# Learned estimates of DFT results for possibly hypothetical materials (not first-principles results)

We ran ML-HSE06 on Zr3GaTe3 (P2_1/m) and found that its estimated band gap is 0.00 eV. We ran ML-r²SCAN+U on V(AsO4)F (P-1) and found that its hole eff. mass is 10.0 m_e. When strontium replacing silver in Ag3NSeO3 (R3c) is calculated with ML-r²SCAN with HSE06 band edges (remark: further charges may be stable), the (0/+) charge transition level above the VBM is 1.76 eV. We ran ML-r²SCAN+U on the (11-20) surface of Nb2MnNa2O5 (R3m) and found that its E_vac − E_VBM is 3.02 eV. We ran ML-r²SCAN+U+rVV10 on CuAgTl2Cl6 (I4/mmm) and found that its estimated band gap is 0.15 eV. We ran ML-r²SCAN+rVV10 on cubic Mg2Sn(110) with a cubic Co2MnSn(100) overlayer (remark: this method failed a lab check) and found that its ideal work of separation is 2.64 J/m². When Si41C39 (P-4) (temperature: 300) is calculated with ML-r2SCAN, the average LTC at 300 K excluding isotope scattering, from r2SCAN Boltzmann transport calculations is 274 W/(m K). We ran ML-r2SCAN on a neutral hydrogen vacancy defect in AlTeO4H (P2_1/m) (under hydrogen-rich conditions) and found that its formation enthalpy is 3.04 eV. We ran ML-r2SCAN on Nb4Mg7SeO16 (P1) and found that its compression modulus is 134 GPa. We ran ML-r2SCAN on the (210) surface of Nb6IrAl (Pm-3) and found that its E_vac − EF is 4.14 eV. We ran ML-r2SCAN on CaGeAs2 (I-42d) and found that its compression modulus is 45.9 GPa. We ran ML-r2SCAN on the (230) surface of Na2HPO3·5H2O (Pmn2_1) and found that its energy of hydrogen adsorption with the regularized-restored SCAN (r²SCAN) functional is 1.14 eV.